ML-r2SCAN with HSE06 band edges gives the YIr/β-Ga$_{2}$O$_{3}$(100) interface (remark: this method failed a lab check) an electron barrier of 0.10 eV.
ML-r2SCAN on a learned potential's paths predicts that Ru vacancy diffusion in NbRu$_{2}$ (P6$_{2}$22) (path: the easiest) has a migration barrier of 1.42 eV.